Calculated results with some random noise added

{"compound": "tetragonal SnO", "system": "Ta interstitial migration, charge state +3", "method": "approximate r2SCAN meta-GGA", "remark": "r2SCAN's barrier changed by +0.70 eV from the smaller supercell to the larger, so it may not be converged in the cell's size", "migration energy in the (0 0 1) plane [eV]": 1.59}
{"compound": "AlN", "space_group": "P63mc", "system": "Mg migration by the vacancy mechanism, wurtzite, on Al's site, paired with a vacancy of Al, charge -4", "method": "approximate r2SCAN meta-GGA", "remark": "The guest and the vacancy have formal charges of one sign, so they may repel, and be kept together only by the definition", "migration energy in the (0 0 1) plane [eV]": 2.47}
{"compound": "diamond-cubic Ge", "system": "Ta interstitial migration, charge state +1, unpaired electrons: 2", "method": "approximate r2SCAN meta-GGA", "3D migration barrier [eV]": 1.01}